# Output of a DFT surrogate for possibly hypothetical materials (not first-principles results)

ML-DD-RSH-CAM run on Ga2O6Sr3 (I4/mmm), Li-on-Sr substitution (LiSr) (remark: further charges may be stable) finished: transition level ε(0/-) measured from the VBM = 1.47 eV